Estimates for ideal, clean interfaces

We ran ML-r²SCAN+rVV10 on Pm-3m BaSnO3(110) on Fm-3m CaS(100) and found that its interfacial work of separation is 0.9 J m⁻².
When a CoPt(001) (P4/mmm)/Zr5Te4(110) (I4/m) junction is calculated with ML-r²SCAN+rVV10, the interfacial work of separation is 2.23 J m⁻².
We ran ML-r²SCAN+rVV10 on a TbZn(110) (Pm-3m)/AuZn(110) (Pm-3m) junction and found that its interfacial work of separation is 2.47 J m⁻².
We ran ML-r²SCAN+rVV10 on a CuPd(110) coating on B-terminated aluminium diboride-structured TaB2(0001) (remark: this method has passed no lab check, and failed one on pairs that react) and found that its interfacial work of separation is 3.48 J m⁻².
When a Ce(001) coating on scheelite-structured PbWO4(001) is calculated with ML-r²SCAN+rVV10 (remark: this method failed a lab check: a work of adhesion's change between two substrates), the interfacial work of separation is 1.76 J m⁻².
When a TaS2(0001) (P63/mmc)/CuInSe2(101) (I-42d) junction is calculated with ML-r²SCAN+rVV10 (remark: this method failed a lab check: work of separation), the interfacial work of separation is 0.41 J m⁻².
When a TiSe2(0001) (P-3m1)/GaN(110) (F-43m) junction is calculated with ML-r²SCAN+rVV10 (remark: this method failed a lab check: work of separation), the interfacial work of separation is 0.48 J m⁻².
We ran ML-r²SCAN+rVV10 on a Ni(100) (Fm-3m)/LiGa(100) (Fd-3m) junction and found that its interfacial work of separation is 3.13 J m⁻².